Estimates, from a fitted model

# ML-estimated coefficient of thermal conductivity [W/(m K)]; ML-estimated heat of formation [eV per atom]; ML-estimated rigidity modulus [gigapascals]; ML-estimated volume per atom V₀ [Å³]; ML-estimated Debye temperature [K]
Rh5As2: 9 -0.40 68 14.22 320
Eu3Si2P4: 2.9 -1.09 37 23.3 300
NaPrSi2O6 (R-3c): 1.9 -3.26 46 12.95 477
H4SbNF6: 0.77 -1.51 7.4 11.41 227
As2Ca4P4Zn5: 3.0 -0.90 44 20.6 371
Ag6I3N: 0.34 0.00 11 24.5 125
Ca0.9475Sr0.0605Mg0.984Fe0.005Mn0.003C2O6: 5.1 -2.40 46 10.69 568
Dy3Al5O12: 9 -3.66 110 10.84 640
MgBiOF3: 1.5 -2.74 38 13.20 334
RbAl2AgSe4: 0.69 -1.06 13 27.6 187
AuMn3P2 (Pnma): 3.4 -0.41 50 15.01 308
MnPO3: 3.7 -2.40 42 11.83 469
ScNiAs: 5.4 -1.06 72 15.41 431
CsGd(WO4)2: 2.5 -2.69 35 14.64 282
CsSb2Rh2: 12 -0.56 24 27.0 187
InGeTe2.97S0.03 (R-3): 0.70 -0.26 15 31.3 166